Machine-learning estimates, not calculations

beta-Si3N4, As on Si's site next to interstitial N / ML-HSE06 (remark: shallow levels aren't counted) / -2/-4 charge-state transition energy above the VBM 4.89 eV
AlAs in F-43m, Ga_i with charge +3, zinc-blende / ML-r2SCAN / migration barrier 1.13 eV